Wherever a method is named below, the value is a machine-learned estimate of what it would give, not a calculation or measurement. Some random noise has been added.

For Au(111) in contact with Mo-ended rhombohedral MoB2-type MoB2(0001) across an interface containing 5.5 atoms of F per square nanometre (remark: not checked against measurements), ML-predicted r2SCAN gives the work of adhesion (energy per area to part the interface into relaxed surfaces, leaving the impurity where the energy is lower) as 1.2 J/m2.
What does ML-predicted r2SCAN give for the relaxed interfacial work of separation of the Re(0001)-on-Ta-ended CuAl2-type Ta2B(001) interface carrying 4.0 C atoms per square nanometre (remark: not checked against measurements)? 5.2 J/m².
Checked the ML-predicted r2SCAN+rVV10 relaxed separation work (lower of the values for leaving the impurity on the film or on the substrate) for the Pt(001)/RuO2(101) (rutile structure) interface after the addition of B at an areal density of 3.4 nm^-2 (remark: this method has passed no lab check, and failed one on pairs that react) and got about 2.1 J/m2.
Turning to a film of Al(111) on wurtzite-type AlN(10-10) with Mn at an areal density of 4.9 nm^-2 at the interface (remark: not checked against measurements), the ML-predicted r2SCAN work of separation (relaxed separated slabs minus the joined interface, per unit area, with the impurity on its preferred side) amounts to 1.9 J/m².
Note that the ML-predicted r2SCAN impurity-modified work of separation for a film of K(110) on LaB6(111) (calcium hexaboride structure) with 6.0e14 atoms/cm² of Al at the interface (remark: not checked against measurements) is 0.9 J/m2.
For the interfacial work of separation (both surfaces relaxed, impurity retained by the one that binds it more strongly) for TiSi2(111) (C54 structure) coated with Ce(111), with S at a coverage of 1.29 ML at the boundary (remark: this method has passed no lab check, and failed one on pairs that react), the ML-predicted r2SCAN+rVV10 value is about 0.6 J/m².
The ML-predicted r2SCAN prediction for the work of separation of an interface holding 5.7e14 Cl atoms per square centimetre between Cu(001) and ZrO2-ended cubic perovskite-type BaZrO3(001) (remark: not checked against measurements) is 0.3 J/m2.
With exchange and correlation described by ML-predicted r2SCAN+rVV10, the impurity-modified work of separation for zinc blende-type SiC(110) covered first with an amount of H equivalent to 0.35 ML and then with Cd(0001) (remark: this method failed its lab check) is 1.2 J/m2.
Property: work of adhesion (energy per area to part the interface into relaxed surfaces, leaving the impurity where the energy is lower); system: Ag(111)/MnP-type NiGe(111) with 6.1e14 N atoms per square centimetre between film and substrate (remark: not checked against measurements); ML-predicted r2SCAN value: about 0.9 J/m2.
This section concerns the Cu(111)/B-ended rhenium diboride-type ReB2(0001) interface after the addition of an amount of B equivalent to 3/4 ML (remark: not checked against measurements), whose relaxed adhesion energy (work per area to split the interface, minimized over which surface keeps the impurity) in ML-predicted r2SCAN is 1.9 J/m².
For B-ended W2B(001) (CuAl2 structure) coated with Ca(111), with H at a coverage of 1 ML at the boundary (remark: this method has passed no lab check, and failed one on pairs that react), the work of separation after relaxation at the ML-predicted r2SCAN+rVV10 level of theory is about 1.7 J/m².
When the Cu(111)/Nb-ended aluminium diboride-type NbB2(0001) boundary decorated with H at 2/3 monolayer coverage (remark: not checked against measurements) is treated with ML-predicted r2SCAN, the relaxed separation work is about 2.02 J/m2.
